Estimates, from a fitted model

# ML-estimated volume per atom [Å³ per atom]; ML-estimated highest optical mode frequency [cm⁻¹]; ML-estimated Debye temperature θ_D [kelvin]; ML-estimated Young's modulus [GPa]; ML-estimated melting temperature T_m [kelvins]
Hf3LaSe3 is 22.9 212 243 110 2100
NH4CdC6AsS5 (P21/c, No. 14) is 15.74 2978 210 17 610
Br3Se4Tl10 is 31.3 148 107 25 720
Mn3In0.3Cu0.7N0.91 is 12.27 569 431 210 1400
Bi2Li2O13P3Rb3 is 15.00 1090 304 62 1200
Mn2BH8C4Cl2O3 is 11.96 3146 309 28 630
Ge4VZr is 16.36 292 418 220 1500
C3Mg2O5S3 is 16.83 1813 328 36 690